Approximate values from a learned model for known or invented materials (not simulated directly)

Calculations on Tl2MgBr4 (P21) with ML-r2SCAN+rVV10 (remark: without LO-TO splitting) yield a maximum zone-center phonon frequency (no LO-TO splitting) of 294 cm-1. Calculations on N on Ge's site in Cd4In12Ge3PtN20 (C2221) (in the growth that favours it most) with ML-r2SCAN with HSE06 band edges (remark: further charges may be stable) yield an energy of defect formation with the Fermi level at the gap centre of 3.82 eV.